Estimated by a model fitted to DFT

- film of YOF(0001) on HgF2(100): surrogate r2SCAN+rVV10 separation work 1 J m⁻²
- film of YH2(110) on TbHg(110): surrogate r2SCAN+rVV10 separation work 2.1 J m⁻²
- film of CuAl(10-1) on ZrSi(111): surrogate r2SCAN+rVV10 separation work 2.5 J m⁻²
- Pm-3m YMg(111) on Pm-3n V3Si(110): surrogate r2SCAN+rVV10 separation work 3 J m⁻²
- Be(0001)/SnO(001): surrogate r2SCAN+rVV10 (remark: this method failed a lab check: a work of adhesion's change between two substrates) ideal work of separation (W_sep) 0.5 J m⁻²
- film of Mo3Al2C(110) on Ca3BiN(110): surrogate r2SCAN+rVV10 (remark: this method failed a lab check: work of separation) separation work 2 J m⁻²
- film of MnPd(110) on V3B4(112): surrogate r2SCAN+rVV10 separation work 3.5 J m⁻²
- film of CsH(110) on ZnF2(100): surrogate r2SCAN+rVV10 separation work 1.3 J m⁻²
- R-3m PtCoO2(01-12) on P21/m HfTe3(001): surrogate r2SCAN+rVV10 separation work 0.9 J m⁻²
- film of BiSe2(10-1) on InSe(0001) [P63/mmc]: surrogate r2SCAN+rVV10 separation work 0.2 J m⁻²
- film of Pd4S(100) on Y3Ge4(001): surrogate r2SCAN+rVV10 separation work 3.6 J m⁻²
- P-6m2 WN(0001) on Pnma TiSi(001): surrogate r2SCAN+rVV10 separation work 5.4 J m⁻²
- Pm-3n V3Si(100) on Pnma MoGe2(001): surrogate r2SCAN+rVV10 separation work 4.4 J m⁻²
- film of SrTl(110) on HfH2(101): surrogate r2SCAN+rVV10 separation work 1.4 J m⁻²
- film of CdTe(110) on BiInO3(100): surrogate r2SCAN+rVV10 separation work 0.5 J m⁻²
- film of TiNiSn(110) on Sc4C3(110): surrogate r2SCAN+rVV10 separation work 2.7 J m⁻²
- film of Nb3B4(101) on tetragonal ZrO2(101): surrogate r2SCAN+rVV10 (remark: this method failed a lab check: work of separation) separation work 2.6 J m⁻²
- film of Ni3Sn4(100) on Ni3S2(10-11): surrogate r2SCAN+rVV10 separation work 2.1 J m⁻²
- film of Ta2GaC(0001) on PdCoO2(01-12): surrogate r2SCAN+rVV10 separation work 4.1 J m⁻²
- Os(0001)/B-ended TaB2(0001): surrogate r2SCAN+rVV10 (remark: this method has passed no lab check, and failed one on pairs that react) ideal work of separation (W_sep) 4.3 J m⁻²
- Rh(111)/brookite-type TiO2(110): surrogate r2SCAN+rVV10 (remark: this method failed a lab check: a work of adhesion's change between two substrates) ideal work of separation (W_sep) 1.2 J m⁻²
- Fm-3m Th(110) on I4/mmm TiAl3(101): surrogate r2SCAN+rVV10 separation work 2.7 J m⁻²
- film of LaMg3(100) on CaSe(100): surrogate r2SCAN+rVV10 (remark: this method failed a lab check: work of separation) separation work 0.6 J m⁻²
- film of HoTl(110) on Zr2InN(10-10): surrogate r2SCAN+rVV10 separation work 1.6 J m⁻²